# A fitted model's guesses for possibly hypothetical materials (not calculations)

| formula | symmetry | case | method | ionization energy [eV] |
|---|---|---|---|---|
| Ba2SiTeO6 | Fm-3m | (111) surface, from the bulk band edges | ML-r2SCAN+U | 3.71 |
| Si3N4 | P63/m | (0001) surface, from the bulk band edges | ML-DFT-r2SCAN | 6.02 |
| cubic Cu4Se4Zr (210) surface | No. 215 | from the bulk band edges | ML-DFT-HSE06 | 5.60 |
| NbV3Ni2O12 | C2/m | (010) surface, from the bulk band edges | ML-DFT-r2SCAN | 7.42 |
| tetragonal BiCsSr (112) surface | No. 139 | from the bulk band edges | ML-DFT-r2SCAN | 2.75 |
| rhombohedral InLu3O6 (01-12) surface | No. 148 | from the bulk band edges | ML-DFT-HSE06 | 6.22 |
| rhombohedral NiO4Sr3 (01-15) surface | No. 167 | from the bulk band edges | ML-r2SCAN+U | 3.65 |
| orthorhombic O5TiTl2 (100) surface | No. 63 | from the bulk band edges | ML-DFT-r2SCAN | 6.32 |
| monoclinic Ca4CuO5 (401) surface | No. 12 | from the bulk band edges | ML-DFT-r2SCAN | 3.64 |
| tetragonal Cs4O4Os (130) surface | No. 87 | from the bulk band edges | ML-DFT-r2SCAN | 2.05 |
| monoclinic Ga2LaN4Y (010) surface | No. 13 | from the bulk band edges | ML-DFT-HSE06 | 3.93 |
| monoclinic BaMo2O7 (barium dimolybdate) | No. 4 | (101) face, from the bulk band edges | ML-DFT-r2SCAN | 7.95 |
| triclinic As2O8SrV (11-1) surface | No. 2 | from the bulk band edges | ML-r2SCAN+U | 7.11 |
| monoclinic SSr6Te5 (010) surface | No. 12 | from the bulk band edges | ML-DFT-HSE06 | 4.80 |
| NaCr3Se3 | P63/m | (21-30) surface, from the bulk band edges | ML-DFT-HSE06 | 5.02 |
| Mg3In2As4 | Pnnm | (010) surface, from the bulk band edges | ML-DFT-HSE06 | 4.68 |
| SrScInBr6 | I4 | (110) surface, from the bulk band edges | ML-DFT-HSE06 | 6.65 |
| orthorhombic P14SrZn (001) surface | No. 62 | from the bulk band edges | ML-DFT-HSE06 | 5.19 |
| monoclinic Mo3O12Rb2Ti (132) surface | No. 5 | from the bulk band edges | ML-DFT-HSE06 | 8.71 |
| trigonal CaK2O6 (0001) surface | No. 162 | from the bulk band edges | ML-DFT-r2SCAN | 3.57 |
| trigonal BaCs2Se5Ti (11-20) surface | No. 156 | from the bulk band edges | ML-DFT-HSE06 | 4.36 |
| orthorhombic AlH6LiMg (010) surface | No. 43 | from the bulk band edges | ML-DFT-HSE06 | 6.63 |
| orthorhombic BeP2O6 (beryllium metaphosphate) | No. 20 | (150) face, from the bulk band edges | ML-DFT-HSE06 | 11.30 |
| orthorhombic Ba4MgN6Ti2 (010) surface | No. 70 | from the bulk band edges | ML-DFT-HSE06 | 2.22 |